# Predictions of a model fitted to DFT for possibly hypothetical materials (not simulated directly)

Calculations on AgVO3·H2O (space group Pnma, No. 62) with ML-HSEsol (remark: without LO-TO splitting) yield a highest Γ-point phonon frequency of 3424 1/cm.

With ML-DFT (r2SCAN), we obtain for Sc2Ir2O7 (space group P-1, No. 2) (remark: without LO-TO splitting) a highest Γ-point phonon frequency of 733 1/cm.

Calculations on Bi2MnScO6 (space group C2/c, No. 15) with ML-DFT (r2SCAN) (remark: without LO-TO splitting) yield a highest Γ-point phonon frequency of 667 1/cm.

With ML-DFT (r2SCAN), we obtain for Sr2YSbO6 (space group R-3, No. 148) (remark: without LO-TO splitting) a highest Γ-point phonon frequency of 766 1/cm.